Estimated by a model fitted to DFT

estimated r2SCAN+rVV10 predicts that P63/mmc Co(0001) on Fm-3m ZrB12(111) has a work of separation of 5.54 J/m². estimated r2SCAN+rVV10 gives an α-ThSiO₄(100)/orthorhombic CaSO₄(100) junction a work of separation of 1.33 J/m².